Machine-learning estimates, not calculations

Crystal & Theory & Remark & W$_{sep}$ [J/m2] \\
\hline
Au(111) on Mg-ended KMgF3(001) (cubic perovskite structure) & surrogate r²SCAN+rVV10 & this method failed a lab check: a work of adhesion's change between two substrates & 0.47 \\
orthorhombic V$_6$Si$_5$(110)/hexagonal zinc(10$\bar{1}$0) junction & surrogate r²SCAN+rVV10 & - & 2.75 \\
tetragonal MnIr(112)/tetragonal magnesium fluoride (110) junction & surrogate r²SCAN+rVV10 & this method failed a lab check: work of separation & 0.73 \\
P21/c Co2Al9(001) on Cmcm Hf3AlN(001) & surrogate r²SCAN+rVV10 & - & 3.16 \\
C2/m TaAs2(20-1) on I4/mmm TaNi2(001) & surrogate r²SCAN+rVV10 & - & 3.17 \\
Pm-3m HoTl(110) on I4/mmm ZrH2(101) & surrogate r²SCAN+rVV10 & - & 1.81 \\
fcc aluminum(111)/tin selenide (010) (Cmcm) junction & surrogate r²SCAN+rVV10 & this method failed a lab check: work of separation & 0.65 \\
orthorhombic Ir$_2$Si(010)/cubic TiW(110) [bcc (110)] junction & surrogate r²SCAN+rVV10 & - & 6.12 \\
orthorhombic platinum digermanide (010)/hexagonal niobium diselenide (0001) junction & surrogate r²SCAN+rVV10 & - & 0.87 \\
tetragonal zirconium silicon selenide (001)/cubic LaMg(100) junction & surrogate r²SCAN+rVV10 & - & 1.61 \\
tetragonal zinc fluoride (101)/rhombohedral CaMgC$_2$O$_6$(10$\bar{1}$1) junction & surrogate r²SCAN+rVV10 & - & 0.8 \\
cubic zirconium nitride (100)/orthorhombic Nb$_3$B$_4$(001) junction & surrogate r²SCAN+rVV10 & - & 5.35 \\